ML estimates:

With ML-r2SCAN+U+rVV10 shifted to the HSE06 gap, we obtain for TaOCl (Pmmn) a refractive index at 589 nm (along c) of 2.36.
Calculations on TlAg$_2$AlS$_4$ (I$\bar{4}$, No. 82) with ML-r2SCAN shifted to the HSE06 gap yield a refractive index at 589 nm (along c) of 2.89.
With ML-r2SCAN shifted to the HSE06 gap, we obtain for GaZrO$_4$ (P4/n, No. 85) a refractive index at 589 nm (along c) of 2.10.
With ML-r2SCAN shifted to the HSE06 gap, we obtain for Bi$_4$V$_2$O$_{11}$ (P$\bar{1}$, No. 2) a refractive index at 589 nm (along c) of 2.44.
With ML-r2SCAN+U shifted to the HSE06 gap, we obtain for LaTe2F11 (Ibam) a refractive index at 589 nm (along c) of 1.60.
With ML-r2SCAN shifted to the HSE06 gap, we obtain for K$_4$BaGe$_3$O$_9$ (C2, No. 5) a refractive index at 589 nm (along c) of 1.68.
With ML-r2SCAN shifted to the HSE06 gap, we obtain for SrP2TeO8 (R-3) a refractive index at 589 nm (along c) of 1.98.
With ML-r2SCAN shifted to the HSE06 gap, we obtain for NaTiCdTeO$_3$F$_5$ (P$\bar{1}$, No. 2) a refractive index at 589 nm (along c) of 1.78.
Calculations on CaGaSnBO6 (R-3) with ML-r2SCAN shifted to the HSE06 gap yield a refractive index at 589 nm (along c) of 1.78.
With ML-r2SCAN shifted to the HSE06 gap, we obtain for NaLiCdP4O12 (Pnma) a refractive index at 589 nm (along c) of 1.58.
With ML-r2SCAN shifted to the HSE06 gap, we obtain for Bi$_2$Ge$_3$O$_9$ (P6$_3$/m, No. 176) a refractive index at 589 nm (along c) of 1.94.
Calculations on Li$_6$V$_6$CuO$_{14}$ (P$\bar{4}$n2, No. 118) with ML-r2SCAN+U shifted to the HSE06 gap yield a refractive index at 589 nm (along c) of 2.37.
With ML-r2SCAN+U+rVV10 shifted to the HSE06 gap, we obtain for K$_3$W$_2$Cl$_9$ (P6$_3$/m, No. 176) a refractive index at 589 nm (along c) of 1.98.
Calculations on ZrTi$_2$Ni$_6$O$_{12}$ (I4$_1$/amd, No. 141) with ML-r2SCAN+U shifted to the HSE06 gap yield a refractive index at 589 nm (along c) of 2.21.
With ML-r2SCAN+rVV10 shifted to the HSE06 gap, we obtain for CsCSe2 (C2/c) a refractive index at 589 nm (along c) of 2.17.
With ML-r2SCAN shifted to the HSE06 gap, we obtain for SrCoF$_5$ (P2$_1$2$_1$2$_1$, No. 19) a refractive index at 589 nm (along c) of 1.58.
Calculations on Li$_2$BaP$_2$O$_7$ (Imma, No. 74) with ML-r2SCAN shifted to the HSE06 gap yield a refractive index at 589 nm (along c) of 1.62.
With ML-r2SCAN+U shifted to the HSE06 gap, we obtain for BaMn$_2$Zr$_2$O$_7$ (Imm2, No. 44) a refractive index at 589 nm (along c) of 2.08.
With ML-r2SCAN+rVV10 shifted to the HSE06 gap, we obtain for YMg$_3$AsP$_2$ (I$\bar{4}$2m, No. 121) a refractive index at 589 nm (along c) of 3.47.
With ML-r2SCAN+U+rVV10 shifted to the HSE06 gap, we obtain for Sc$_2$VBr$_6$Cl$_3$ (Cmcm, No. 63) a refractive index at 589 nm (along c) of 2.01.
With ML-r2SCAN shifted to the HSE06 gap, we obtain for CaScIO6 (P-31c, No. 163) a refractive index at 589 nm (along c) of 1.80.
Calculations on Ti$_{16}$BeCr$_7$P$_3$O$_{51}$ (R3c, No. 161) with ML-r2SCAN+U shifted to the HSE06 gap yield a refractive index at 589 nm (along c) of 2.34.
Calculations on CuKFe$_2$O$_4$ (P$\bar{6}$m2, No. 187) with ML-r2SCAN shifted to the HSE06 gap with spin–orbit coupling yield a refractive index at 589 nm (along c) of 2.49.
Calculations on AgSH (I4/m) with ML-r2SCAN+rVV10 shifted to the HSE06 gap yield a refractive index at 589 nm (along c) of 2.34.